Calculated results with some random noise added

Crystal  Symmetry  Case  Method  Remark  Result
corundum (aluminum oxide)  -  Y replacing Al paired with Y replacing Al  approximate HSE06  -  binding energy (positive if they attract) (Y_Al(+1) + Y_Al(+1) → Y_Al–Y_Al(+2)) 0.24 eV
ferroelectric orthorhombic hafnia  -  Si replacing Hf paired with Ta replacing Hf  approximate HSE06  -  transition level above valence band (-1/-2) 4.98 eV
rutile stannic oxide  No. 136  migration of the Sr_Sn–Va_Sn pair, net charge -6  approximate r2SCAN  The guest and the vacancy have formal charges of one sign, so they may repel, and be kept together only by the definition  migration barrier (in all three dimensions) 2.44 eV
4H-silicon carbide  -  Cl replacing C paired with H at an interstitial site  approximate HSE06  -  binding energy (positive if they attract) (Fermi level at mid-gap) 1.9 eV
zinc-blende boron arsenide  -  C replacing As paired with a vacant B site  approximate HSE06  -  binding energy (positive if they attract) (C_As(-1) + v_B(0) + h⁺ → C_As–v_B(0)) 1.01 eV
hexagonal boron nitride  No. 194  Pt hopping between interstitial positions, net charge 0  approximate HSE06  -  migration barrier (within the (0 0 1) plane) 0.17 eV
zinc-blende ZnSe  No. 216  Mn hopping between interstitial positions, doubly positive, unpaired electrons: 5  approximate r2SCAN  -  migration barrier (in all three dimensions) 0.71 eV
m-zirconium dioxide  -  C replacing O paired with C replacing O  approximate HSE06  a level of C_O–C_O may be missing  binding energy (positive if they attract) (C_O(-2) + C_O(0) → C_O–C_O(-2)) 1.86 eV
wurtzite gallium(III) nitride  No. 186  In replacing Ga paired with Mn replacing Ga  approximate HSE06  -  transition level above valence band (+2/+1) 0.68 eV
wurtzite ZnO  P63mc  Na on Zn's site next to a vacancy of O  approximate HSE06  a level of Na_Zn may be missing  binding energy (positive if they attract) (Fermi level at the valence band's top) 1.69 eV
c-indium(III) oxide  -  Ga replacing In paired with N replacing O  approximate HSE06  the host may rearrange around Ga_In–N_O(+4)  transition level above valence band (+4/+3) 0.66 eV
HfZrO4  Pc  La on Hf's site next to Ta on Hf's site, an ordered alloy  approximate HSE06  the host may rearrange around La_Hf–Ta_Hf(+2); the host may rearrange around La_Hf(+1)  binding energy (positive if they attract) (La_Hf(+1) + Ta_Hf(+1) → La_Hf–Ta_Hf(+2)) -0.21 eV
zinc-blende indium(III) phosphide  No. 216  Cd replacing In paired with H at an interstitial site  approximate HSE06  -  binding energy (positive if they attract) (Cd_In(-1) + H_i(+1) → Cd_In–H_i(0)) 0.97 eV
α-quartz germania  -  N replacing O paired with N replacing O  approximate HSE06  -  transition level below conduction band (0/-2) 1.12 eV
alpha-quartz silicon dioxide  -  As replacing Si paired with F replacing O  approximate HSE06  -  binding energy (positive if they attract) (As_Si(-1) + F_O(+1) → As_Si–F_O(0)) 4.13 eV
diamond-cubic silicon  No. 227  Cl hopping between interstitial positions, singly positive  approximate HSE06  The program warned of excitonic_instability at the lowest form or on the highest hop, so an electronic state may not be the lowest; At the highest saddle the closed shell isn't the lowest electronic state  migration barrier (in all three dimensions) 2.75 eV